Approximate values from a learned model for possibly hypothetical materials

Calculations on hexagonal CoTiW2S6 (P-6m2) with ML-r2SCAN+rVV10 yield an E_form of -0.97 eV/atom. Calculations on melt-quenched amorphous Al-Si-Ge-O (cation ratio Al:Si:Ge = 46:44:10) with ML-r2SCAN (remark: a learned potential made the glass) yield an ε(0) of 5.78. Calculations on amorphous Dy0.7Fe0.3O1.5 on GaN with ML-r2SCAN with hybrid band edges (remark: a learned potential made the glass; this method failed a lab check; 4f levels left out) yield a conduction band offset (CBO, Dy0.7Fe0.3O1.5 relative to GaN) of 1.31 eV. Calculations on the Cu (111)/corundum-type In2O3 (01−12) interface with ML-r2SCAN+rVV10 with HSE06 band edges yield an Ec − EF at the interface of -0.03 eV.